Surrogate-model predictions for possibly hypothetical materials.

ML-r²SCAN gives Zn3MoSc2 (P6_3/mmc, No. 194) (remark: probably metallic, and in good metals electrons carry most of the heat) a minimum lattice thermal conductivity of 0.9 W/(m K).
ML-r²SCAN gives AgIr2W (P4/mmm, No. 123) (remark: probably metallic, and in good metals electrons carry most of the heat) a minimum lattice thermal conductivity of 0.8 W/(m K).
ML-r²SCAN gives Ru5Pd4Si (P4/mmm, No. 123) (remark: probably metallic, and in good metals electrons carry most of the heat) a minimum lattice thermal conductivity of 1.1 W/(m K).
ML-r²SCAN gives CrYSe3 (Pnma, No. 62) a minimum lattice thermal conductivity of 0.70 W/(m K).
ML-r²SCAN predicts that K3ScI6O18 (P-1, No. 2) has a minimum lattice thermal conductivity of 0.69 W/(m K).
ML-r²SCAN predicts that CaTiSbP3O12 (R3c, No. 161) has a minimum lattice thermal conductivity of 1.2 W/(m K).
ML-r²SCAN predicts that Np6PSe2S3 (C2/m, No. 12) (remark: probably metallic, and in good metals electrons carry most of the heat) has a minimum lattice thermal conductivity of 0.54 W/(m K).
ML-r²SCAN predicts that Cs6Rb3Li3Ge4Pb8 (Cmcm) has a minimum lattice thermal conductivity of 0.23 W/(m K).
ML-r²SCAN predicts that Zn5Pt6Ge (Immm) (remark: probably metallic, and in good metals electrons carry most of the heat) has a minimum lattice thermal conductivity of 0.81 W/(m K).
ML-r²SCAN gives ZrAgCa2 (Amm2, No. 38) (remark: probably metallic, and in good metals electrons carry most of the heat) a minimum lattice thermal conductivity of 0.49 W/(m K).
ML-r²SCAN predicts that TiAlCa2Si2O9F (P-1, No. 2) has a minimum lattice thermal conductivity of 2.0 W/(m K).
ML-r²SCAN predicts that Y8C3GeS4 (R-3m, No. 166) (remark: probably metallic, and in good metals electrons carry most of the heat) has a minimum lattice thermal conductivity of 1.1 W/(m K).
ML-r²SCAN gives Co2Fe2Cr2Ba2P5 (Cmmm, No. 65) (remark: probably metallic, and in good metals electrons carry most of the heat) a minimum lattice thermal conductivity of 0.9 W/(m K).
ML-r²SCAN gives Pd4Ti5P4 (P6/mmm, No. 191) (remark: probably metallic, and in good metals electrons carry most of the heat) a minimum lattice thermal conductivity of 1.2 W/(m K).
ML-r²SCAN predicts that IrScBa3O6 (R-3c, No. 167) has a minimum lattice thermal conductivity of 1.0 W/(m K).
ML-r²SCAN predicts that SiHf2Se4 (C2/m, No. 12) (remark: probably metallic, and in good metals electrons carry most of the heat) has a minimum lattice thermal conductivity of 0.54 W/(m K).
ML-r²SCAN gives Zn4Ru4ZrCa (P4/mmm, No. 123) (remark: probably metallic, and in good metals electrons carry most of the heat) a minimum lattice thermal conductivity of 0.8 W/(m K).
ML-r²SCAN predicts that Ga2In6Pd (C2/m, No. 12) (remark: probably metallic, and in good metals electrons carry most of the heat) has a minimum lattice thermal conductivity of 0.39 W/(m K).
ML-r2SCAN+U predicts that Mn2Co2O7 (Pbam, No. 55) has a minimum lattice thermal conductivity of 2.1 W/(m K).
ML-r²SCAN gives PdZrGe (F-43m, No. 216) a minimum lattice thermal conductivity of 0.8 W/(m K).
ML-r2SCAN+U gives SnGa2MgO6 (R3, No. 146) a minimum lattice thermal conductivity of 1.8 W/(m K).
ML-r²SCAN predicts that Hf2OAl3 (R-3m, No. 166) (remark: probably metallic, and in good metals electrons carry most of the heat) has a minimum lattice thermal conductivity of 1.2 W/(m K).
ML-r²SCAN gives Nb5V6Fe4Pt5 (Ama2) (remark: probably metallic, and in good metals electrons carry most of the heat) a minimum lattice thermal conductivity of 1.0 W/(m K).
ML-r²SCAN gives VRh2Pt6 (C2/m) (remark: probably metallic, and in good metals electrons carry most of the heat) a minimum lattice thermal conductivity of 0.9 W/(m K).